Surrogate-model predictions

a film of cubic SrHg(100) on orthorhombic CaSnO₃(001) was studied in estimated r2SCAN+rVV10 (remark: this method failed a lab check: work of separation), where its work of separation W_sep equals 2.3 J m-2.

Within estimated r2SCAN+rVV10, Pnma PdGe(101) on P-4m2 InGaAs2(112) [zincblende (110)] (remark: this method failed a lab check: work of separation) is found to have a work of separation W_sep of 1.2 J m-2.

Within estimated r2SCAN+rVV10, a film of cubic Ba₂MgWO₆(110) on tetragonal LaOF(100) is found to have a work of separation W_sep of 1 J m-2.

the interface between Mg(0001) and WC-terminated W₂C(110) was studied in estimated r2SCAN+rVV10 (remark: this method has passed no lab check, and failed one on pairs that react), where its work of separation W_sep equals 2.8 J m-2.

a film of cubic MgPd(100) on SiC(100) [F4̄3m] was studied in estimated r2SCAN+rVV10 (remark: this method failed a lab check: work of separation), where its work of separation W_sep equals 4.4 J m-2.

a film of tetragonal Ni₃P(110) on monoclinic CuAl(112̄) was studied in estimated r2SCAN+rVV10, where its work of separation W_sep equals 2.7 J m-2.

Within estimated r2SCAN+rVV10, a film of orthorhombic IrGe(011) on cubic Li₂Se(111) (remark: this method failed a lab check: work of separation) is found to have a work of separation W_sep of 0.9 J m-2.

P-3m1 HfTe2(0001) on P4/nmm LaOCl(001) was studied in estimated r2SCAN+rVV10 (remark: this method failed a lab check: work of separation), where its work of separation W_sep equals 0.2 J m-2.

Within estimated r2SCAN+rVV10, a film of ζ-Fe2N-type V₂C(110) on cubic ZrMo₂(100) is found to have a work of separation W_sep of 4.8 J m-2.

Within estimated r2SCAN+rVV10, a film of orthorhombic PtGe₂(010) on tetragonal Mo₂N(001) is found to have a work of separation W_sep of 2.5 J m-2.

a film of face-centered cubic Au(111) on cubic TiIr₃(100) was studied in estimated r2SCAN+rVV10, where its work of separation W_sep equals 4.1 J m-2.

Within estimated r2SCAN+rVV10, Fm-3m NaI(110) on Pna21 ZnCl2(010) is found to have a work of separation W_sep of 0.5 J m-2.

a film of monoclinic MoO₂(101̄) on bcc Cs(110) was studied in estimated r2SCAN+rVV10, where its work of separation W_sep equals 1.4 J m-2.

Within estimated r2SCAN+rVV10, a film of hexagonal PtSb(101̄0) on orthorhombic Pd₇Se₄(110) is found to have a work of separation W_sep of 1.7 J m-2.

a film of rhombohedral Bi(011̄5) on fcc Cu(100) was studied in estimated r2SCAN+rVV10, where its work of separation W_sep equals 1.6 J m-2.

Within estimated r2SCAN+rVV10, a film of cubic CdTe(110) on cubic AgCl(100) is found to have a work of separation W_sep of 0.4 J m-2.

Within estimated r2SCAN+rVV10, Fd-3m YPt2(111) on Pm-3m Pd3Sn(111) is found to have a work of separation W_sep of 3.3 J m-2.

Within estimated r2SCAN+rVV10, a film of cubic YbHg(110) on orthorhombic V₃B₄(110) is found to have a work of separation W_sep of 2.6 J m-2.

a film of tetragonal Pd₄Se(100) on hexagonal Co(0001) was studied in estimated r2SCAN+rVV10, where its work of separation W_sep equals 3.4 J m-2.

Within estimated r2SCAN+rVV10, a film of half-Heusler TaRuSb(110) on orthorhombic Rb₂P₃(111) is found to have a work of separation W_sep of 1.6 J m-2.

Within estimated r2SCAN+rVV10, a film of tetragonal NdOBr(001) on orthorhombic Sr₃Sn₂O₇(100) is found to have a work of separation W_sep of 0.4 J m-2.

Within estimated r2SCAN+rVV10, a film of cubic HfRu(111) on orthorhombic RbO(001) (remark: this method failed a lab check: work of separation) is found to have a work of separation W_sep of 0.5 J m-2.

Pnma Mg2SiO4(100) on P42/mnm MnF2(100) was studied in estimated r2SCAN+rVV10, where its work of separation W_sep equals 0.8 J m-2.

Pnma NiSi(111) on P-4m2 InGaSb2(001) [zincblende (100)] was studied in estimated r2SCAN+rVV10 (remark: this method failed a lab check: work of separation), where its work of separation W_sep equals 1.7 J m-2.